Estimates, from a fitted model

# ML-estimated Debye temperature θ_D [K]; ML-estimated room-temperature thermal conductivity [W/(m K)]; ML-estimated formation enthalpy [eV per atom]; ML-estimated melting point [kelvins]
pyrochlore Cd2Ir2O7: 410, 4.4, -1.06, 1500
SrPtTl3: 150, 18, -0.44, 1001
TiNbTe5: 180, 6.7, -0.58, 1263
LuAgCo4: 300, 19, -0.13, 1517
Sr2La2TeAs2O4: 270, 1.8, -2.66, 1792
P2S: 240, 8, -0.21, 666
Ni2CrIn0.6Fe0.4 [I4/mmm]: 320, 15, -0.09, 1344
Nb5.85Ni7.15: 380, 13, -0.24, 1638
Ca3Ce3Bi13C10: 180, 3.9, -0.07, 1170
CePd2O: 240, 14, -1.71, 1696
Re0.47W0.53B2: 670, 54, -0.41, 2524
Ca12Al4Zn3Sb6As8: 290, 1.3, -0.97, 1533
Sr2Ti5Bi: 240, 2.2, -0.24, 1519
OEuGa: 290, 2.7, -2.14, 1588
Si0.9Ge0.1O2: 550, 4.1, -3.02, 1374
Al4B3Rh7: 480, 41, -0.82, 1898
LaNb2Mo: 210, 15, 0.04, 1625
Mo5.88W1.12S3: 330, 5.0, -0.36, 1760
In2Sb6Pd16Pt3: 240, 18, -0.49, 1379
Zr2Al0.18Sb0.82C [P63/mmc]: 410, 15, -0.99, 2386
N2CoNd [Amm2]: 420, 9, -0.90, 1724
NaNdO2: 400, 3.6, -2.97, 2110
DyNb2O: 290, 15, -1.37, 1994
LaFe2SiN: 430, 3.5, -0.79, 1691